Neural-network predictions for materials that may not exist (not simulated directly):

We ran an ML model of a learned potential on amorphous SiTeSe (atomic ratio Si:Te:Se = 14:26:60) and found that its dens. is 4.21 g/cc. When amorphous GaAsTeS (atomic ratio Ga:As:Te:S = 4:25:33:38) is calculated with an ML model of a learned potential, the dens. is 4.25 g/cc. When amorphous Al55As38Ti7 oxynitride with 23% N is calculated with an ML model of a learned potential, the dens. is 3.56 g/cc. When amorphous La38Se29Ta23Sc10 oxide is calculated with an ML model of a learned potential, the dens. is 5.66 g/cc. When amorphous Sr19.3Si12.8Mg7.7Sc3O57.2 is calculated with an ML model of a learned potential, the dens. is 3.69 g/cc. We ran an ML model of a learned potential on amorphous S32As13Si12Se43 and found that its dens. is 3.08 g/cc. When amorphous GeTeSe (atomic ratio Ge:Te:Se = 34:34:32) is calculated with an ML model of a learned potential, the dens. is 4.75 g/cc. When amorphous Sr38Al37Si19Ti6 oxynitride with 34% N is calculated with an ML model of a learned potential, the dens. is 3.63 g/cc. When amorphous SiAsS (atomic ratio Si:As:S = 5:25:70) is calculated with an ML model of a learned potential, the dens. is 2.52 g/cc. We ran an ML model of a learned potential on amorphous Ti–Si–La–O–N (20.8 at.% Ti, 11 at.% Si, 3.5 at.% La, 56.3 at.% O and 8.4 at.% N) and found that its dens. is 4.00 g/cc. We ran an ML model of a learned potential on amorphous Si75Ta25 oxynitride with 30% N and found that its dens. is 3.92 g/cc. We ran an ML model of a learned potential on amorphous Si–La–O–N (30.7 at.% Si, 5 at.% La, 55.3 at.% O and 9 at.% N) and found that its dens. is 2.97 g/cc. We ran an ML model of a learned potential on amorphous Si62Mg35Ti3 oxynitride with 25% N and found that its dens. is 2.69 g/cc. We ran an ML model of a learned potential on amorphous Mg15.4Ta11.3Te9.9O63.4 and found that its dens. is 5.35 g/cc. We ran an ML model of a learned potential on amorphous GeSbS (atomic ratio Ge:Sb:S = 18:14:68) and found that its dens. is 2.98 g/cc. When amorphous Si31.4Sc2.4O66.3 is calculated with an ML model of a learned potential, the dens. is 2.24 g/cc. We ran an ML model of a learned potential on amorphous GeSiSeS (atomic ratio Ge:Si:Se:S = 11:9:76:4) and found that its dens. is 3.66 g/cc. When amorphous GaGeAsTe (atomic ratio Ga:Ge:As:Te = 12:4:26:58) is calculated with an ML model of a learned potential, the dens. is 5.28 g/cc. When amorphous Si70La18Ta12 oxynitride with 36% N is calculated with an ML model of a learned potential, the dens. is 4.19 g/cc. When amorphous Al17.2Sr15.1Ga10.8O57 is calculated with an ML model of a learned potential, the dens. is 3.77 g/cc. We ran an ML model of a learned potential on amorphous Ta48As32Y20 oxynitride with 29% N and found that its dens. is 6.09 g/cc. When amorphous Si–Ti–O–N (22.9 at.% Si, 11.3 at.% Ti, 60.5 at.% O and 5.3 at.% N) is calculated with an ML model of a learned potential, the dens. is 2.70 g/cc. We ran an ML model of a learned potential on amorphous Si–Sr–Y–O–N (29.4 at.% Si, 6.2 at.% Sr, 3.1 at.% Y, 44.8 at.% O and 16.6 at.% N) and found that its dens. is 3.12 g/cc. When amorphous Ga19Ge5Se76 is calculated with an ML model of a learned potential, the dens. is 4.33 g/cc.